Estimated by a model fitted to DFT

When a cubic ErSb(100)/α-Ta(110) stack is calculated with ML-r2SCAN+rVV10, the work of separation is 2.51 J/m². We ran ML-r2SCAN+rVV10 on a face-centered cubic Ag(111)/cubic Mo₃Ga(110) stack and found that its work of separation is 2.88 J/m². When a NaCl-type TbTe(100)/antiperovskite K₃OI(110) stack is calculated with ML-r2SCAN+rVV10 (remark: this method failed a lab check: work of separation), the work of separation is 0.28 J/m². When an orthorhombic AuSn₄(001)/trigonal Co₂AlSi₂(112̄0) stack is calculated with ML-r2SCAN+rVV10, the work of separation is 1.76 J/m². When a monoclinic Ni₃Sn₄(100)/orthorhombic Bi₂GeO₅(110) stack is calculated with ML-r2SCAN+rVV10 (remark: this method failed a lab check: work of separation), the work of separation is 1.41 J/m². We ran ML-r2SCAN+rVV10 on an InSe(0001) (P6₃/mmc)/fluorite-type HgF₂(111) stack and found that its work of separation is 0.5 J/m². We ran ML-r2SCAN+rVV10 on P42/mnm MoO2(001) on Fm-3m ZrO2(110) (remark: this method failed a lab check: work of separation) and found that its work of separation is 1.61 J/m². We ran ML-r2SCAN+rVV10 on a tetragonal Hf₂Si(211)/cubic RbCl(100) stack (remark: this method failed a lab check: work of separation) and found that its work of separation is 0.52 J/m². We ran ML-r2SCAN+rVV10 on a cubic HfRu(100)/monoclinic Ni₃Sn₄(100) stack and found that its work of separation is 4.13 J/m². When Pm-3m ScPt3(111) on P63/mmc Zr2InN(0001) is calculated with ML-r2SCAN+rVV10, the work of separation is 4.66 J/m². We ran ML-r2SCAN+rVV10 on Be(0001) bonded to TiO₂(101) (rutile structure) (remark: this method failed a lab check: a work of adhesion's change between two substrates) and found that its work of separation is 1.67 J/m². When a cubic CoAl(110)/trigonal La₂O₂S(0001) stack is calculated with ML-r2SCAN+rVV10 (remark: this method failed a lab check: work of separation), the work of separation is 1.03 J/m². We ran ML-r2SCAN+rVV10 on a L12 Ni₃Si(110)/CsCl-type PrHg(100) stack and found that its work of separation is 3.75 J/m². When a cubic TaN(100)/tetragonal V₃B₂(100) stack is calculated with ML-r2SCAN+rVV10, the work of separation is 5.22 J/m². We ran ML-r2SCAN+rVV10 on Pm-3m K3OI(110) on R-3c InF3(01-12) and found that its work of separation is 0.56 J/m². When a monoclinic Y₂SiO₅(111̄)/SnSe(100) (Pnma) stack is calculated with ML-r2SCAN+rVV10, the work of separation is 0.58 J/m².